# Machine-learning estimates for known or invented materials

| formula | space group | case | theory | remark | result |
|---|---|---|---|---|---|
| Na2Ca5Si4S8 | P-3m1 | at 300 K | ML-DFT-r2SCAN | - | isotopically pure lattice thermal conductivity 4.5 W/(m K) |
| SiAs<sub>3</sub> | C2/m | - | ML-r²SCAN+rVV10 | - | formation energy -0.02 eV/atom |
| C<sub>14</sub>H<sub>13</sub>F<sub>3</sub>O<sub>6</sub> | P2<sub>1</sub> | - | ML-r²SCAN+rVV10 | - | hole mass 13.9 m_e |
| MgAl2C2 | P-3m1 | Li on Mg's site | ML-DFT-HSE06 | further charges may be stable | transition level above valence band (0/-1) 0.00 eV |
| NdTeCl | P4/nmm | - | ML-r²SCAN and r²SCAN+rVV10 | - | static dielectric constant 16.1 |
| orthorhombic PtSi(011)/cubic LiBr(100) | - | - | ML-r²SCAN+rVV10 with HSE06 band edges | this method failed a lab check | electron barrier 3.20 eV |
| crystalline Ir3Ag on amorphous HfSiO4 with 7 O/nm² between them | - | - | ML-DFT-r2SCAN | a learned potential made the glass | unrelaxed work of separation 1.09 J/m² |
| interface of Ga<sub>0.875</sub>In<sub>0.125</sub>Sb with HgTe<sub>0.9375</sub>O<sub>0.0625</sub>, strained to GaSb (110) | - | - | ML-HSE06+SOC | this method failed a lab check | electron barrier from the first layer into the second -0.62 eV |
| fcc Al(100)/orthorhombic Sr<sub>2</sub>Ta<sub>2</sub>O<sub>7</sub>(010) | - | - | ML-r²SCAN+rVV10 with HSE06 band edges | this method failed a lab check | electron barrier -0.06 eV |
| MoLa<sub>2</sub>O<sub>6</sub> | P2<sub>1</sub>/c | - | ML-DFT-r2SCAN | without LO-TO splitting | highest zone-center phonon frequency 799 cm-1 |
| 2L-ZrTeSe | - | - | ML-r²SCAN+rVV10 | this method failed a lab check | work of separation 0.295 J/m² |
| AgAl15W8O48 | C2 | - | ML-DFT-HSE06 | - | predicted band gap 1.67 eV |